Output of a DFT surrogate for materials that may not exist

1. Ca3Pt2Zn4 (space group C2/m): ML-r²SCAN bulk modulus 61 GPa
2. monoclinic TiIrO4 (space group P2/m): ML-r2SCAN+rVV10 predicted band gap 0.00 eV